These calculated values have been blurred a little, so none is exact.

Approximate HSE | F on O's site next to Ti on Hf's site in HfO2 (Pca21) | binding energy (positive if they attract) (F_O(+1) + Ti_Hf(0) → F_O–Ti_Hf(+1)) | about 0.06 eV
With the approximate HSE functional, the binding energy (positive if they attract) (Al_B(0) + v_N(0) → Al_B–v_N(0)) for the ($\mathrm{V_{N}}$–$\mathrm{Al_{B}}$) defect complex in h-BN (P6$_3$/mmc, hexagonal) works out to about 3.04 eV.
In the case of the ($\mathrm{H_{i}}$–$\mathrm{Nb_{Zr}}$) defect complex in monoclinic ZrO$_2$ (P2$_1$/c, monoclinic), the binding energy (positive if they attract) (Nb_Zr(+1) + H_i(+1) → Nb_Zr–H_i(+2)) from approximate PBE0 is about -0.31 eV.
In the approximate HSE description of the ($\mathrm{V_{C}}$–$\mathrm{P_{C}}$) defect complex in diamond (C), the binding energy (positive if they attract) (P_C(+1) + v_C(0) → P_C–v_C(+1)) is about 3.94 eV.
The approximate HSE number for the binding energy (positive if they attract) (Lu_Hf(-1) + W_Hf(0) → Lu_Hf–W_Hf(-1)) of the ($\mathrm{W_{Hf}}$–$\mathrm{Lu_{Hf}}$) defect complex in baddeleyite-type HfO$_2$ is about 0.21 eV.
Question: For the ($\mathrm{V_{O}}$–$\mathrm{Ti_{Ga}}$) defect complex in β-Ga$_2$O$_3$, what is the binding energy (positive if they attract) (Ti_Ga(0) + v_O(0) → Ti_Ga–v_O(0)) in approximate PBE0? Answer: about -0.03 eV.
According to approximate PBE0, the binding energy (positive if they attract) (Si_Hf(-1) + Ti_Hf(-1) → Si_Hf–Ti_Hf(-2)) for the ($\mathrm{Ti_{Hf}}$–$\mathrm{Si_{Hf}}$) defect complex in HfSiO$_4$ (I4$_1$/amd, tetragonal) equals about 0.30 eV.
Entry for the ($\mathrm{V_{O}}$–$\mathrm{Sb_{Ge}}$) defect complex in rutile GeO$_2$ (P4$_2$/mnm, tetragonal): approximate HSE binding energy (positive if they attract) (Fermi level at the conduction band's bottom) = about 1.3 eV.
With the approximate r²SCAN functional, the binding energy (positive if they attract) (La_Hf(-1) + Si_Hf(-2) → La_Hf–Si_Hf(-3)) for La on Hf's site next to Si on Hf's site in HfZrO4 (Pc, an ordered alloy) (remark: some electrons of La_Hf–Si_Hf(-3) may be the host's own; some electrons of Si_Hf(-2) may be the host's own) works out to -0.44 eV.
